A fitted model's guesses for materials that may not exist (not first-principles results)

ML-r2SCAN gives orthorhombic TiSiN2 (Pna2_1) a direction-averaged coefficient of linear thermal expansion (CLTE) at 300 K of 3.9 ppm/°C.

ML-HSE06 predicts that the (001) facet of orthorhombic BaRh2Si4S6 (Pbca) (from the bulk band edges) has an IP of 5.85 eV.